Machine-learning estimates, not calculations

ML-r2SCAN run on silicon, Li_Si with a neighbouring V_Si, q = +1 finished: migration enthalpy = 1.3 eV
surrogate r2SCAN run on rock-salt TaC, Ag_C bound to a nearest-neighbour C vacancy finished: migration energy = 4.18 eV